Rough figures, taken from calculations and perturbed at random

1. monoclinic hafnia (P21/c, monoclinic), (Sr_Hf–Ti_Hf) defect complex: approximate HSE (remark: the host may rearrange around Sr_Hf–Ti_Hf(0); the host may rearrange around Sr_Hf(0)) binding energy (positive if they attract) (between neutral defects) 0.89 eV